| Crystal | Space group | System | Functional | Remark | Result |
|---|---|---|---|---|---|
| junction between β-Al₁.₂₅In₀.₅Ga₀.₂₅O₃ and β-Al₀.₅In₀.₅GaO₃ on β-Al₀.₂₅Ga₁.₇₅O₃(2̄01) | - | - | an ML model of a dielectric-dependent hybrid with spin–orbit coupling | this method failed a lab check | conduction-band edge of the second layer above that of the first layer -0.52 eV |
| amorphous silicon magnesium aluminum oxide (Si₀.₅₂Mg₀.₃₃Al₀.₁₅O₁.₅₉₅) | - | - | ML-r2SCAN+rVV10 | a learned potential made the glass | ρ 2.68 g/cm3 |
| film of orthorhombic SrSi₆N₈(010) on monoclinic Ta₂O₅(100) | - | - | ML-r2SCAN+rVV10 with HSE06 band edges | - | valence-band edge of the film above that of the substrate 2.08 eV |
| Hf₅Si₃ | No. 193 | neutral Hf vacancy, Hf-rich | ML-DFT-r2SCAN | - | ΔEf 2.70 eV |
| junction between BaHf₀.₇₅Sn₀.₂₅O₃ and Ba₀.₅Pb₀.₅HfO₃ on GdScO₃(001) | - | - | an ML model of a dielectric-dependent hybrid with spin–orbit coupling | this method failed a lab check | conduction-band edge of the second layer above that of the first layer -1.30 eV |
| TlLaSn₃Se₅ | No. 160 | La–Tl antisite pair, charge: 0 | ML-r2SCAN+rVV10 | - | defect formation energy E_form of a closely spaced antisite pair 0.37 eV |
| Mg₂NiTa₂O₈ | No. 15 | neutral O vacancy, O-rich | ML-DFT-r2SCAN | - | ΔEf 6.08 eV |
| ZnSn₂O₃ | No. 63 | - | ML-r2SCAN+rVV10 | - | κL (avg., isotopically pure, 300 K, r2SCAN-BTE) 3.8 W/(m·K) |
| amorphous Si54Mg46 oxide | - | - | ML-DFT-r2SCAN | a learned potential made the glass | energy of formation per atom -2.92 eV atom⁻¹ |
| cubic V₃Si(100) on a cubic C(111) substrate, coincidence cell 3 | - | - | ML-r2SCAN+rVV10 with HSE06 band edges | this method failed a lab check | Schottky barrier to the conduction band 4.06 eV |
| La₄InSn₁₂ | No. 229 | - | ML-DFT-r2SCAN | - | unscreened plasma frequency 4.11 eV |
| Sc₂Si₂O₇ | No. 12 | substitutional Br on the O site | ML-r2SCAN with HSE06 band edges | further charges may be stable | (1+/0) thermodynamic transition level above the valence band edge 5.35 eV |
| SrCu₂Al₃ | No. 63 | - | ML-DFT-r2SCAN | - | ΔEf -0.34 eV atom⁻¹ |
| Ag₂ZnSiS₄ | No. 7 | substitutional Ni on the Zn site | ML-DD-RSH-CAM | further charges may be stable | (1+/0) thermodynamic transition level above the valence band edge 0.58 eV |
| single-layer GaS in contact with Mg(101̄0) | - | - | ML-r2SCAN+rVV10 | - | unrelaxed interfacial cleavage energy 0.28 J/m² |
| crystalline Mo₃Ru on an amorphous Al₂O₃ substrate, with 2 interfacial O atoms per nm² | - | - | ML-DFT-r2SCAN | a learned potential made the glass | work of separation with slabs frozen at the interface geometry 2.18 J/m² |